Al13Ge50Se37 glass by ML-r2SCAN+D3 (remark: a learned potential made the glass) => formation energy E_f -0.27 eV per atom
Zn(10-10)–ML WSe2 interface by ML-r2SCAN+rVV10 with HSE06 band edges (remark: this method failed a lab check) => barrier height ΦBn 0.88 eV